A fitted model's guesses for real and hypothetical materials.

Crystal & Symmetry & Case & Method & Remark & Result \\
\hline
BeAl2GeN4 & I-42m & neutral Be vacancy, Be-rich & ML-r2SCAN meta-GGA & - & E_f 7.00 eV \\
junction between GaAsP (12.5% P) and In0.5Al0.5As0.25P0.75, pseudomorphic on InP(001) & - & - & ML-HSE06+SOC & this method failed a lab check & conduction band lineup (In0.5Al0.5As0.25P0.75 measured from GaAs0.875P0.125) 0.43 eV \\